Task: estimate the ML-DD-RSH-CAM result for a Li substitutional on Ba in ordered BaGeAs<sub>1.5</sub>P<sub>0.5</sub> (C2) (remark: further charges may be stable).
Answer: (0/-1) level relative to the valence band maximum 0.00 eV

Q: What does ML-r2SCAN+rVV10 with HSE06 band edges give for Pnma InSbS3(001) on P4/nmm ThOTe(001), fit 2?
A: The band offset VBM(InSbS<sub>3</sub>) − VBM(ThOTe) is -1.11 eV.

Task: estimate the ML-HSE result for KPaRb<sub>2</sub>Se<sub>4</sub> (P2).
Answer: estimated E<sub>g</sub> 2.19 eV

Task: estimate the ML-r2SCAN+rVV10 with HSE06 band edges result for monolayer Bi<sub>2</sub>Se<sub>3</sub> supported on Td-WTe<sub>2</sub> (remark: this method failed a lab check).
Answer: electron barrier height -0.51 eV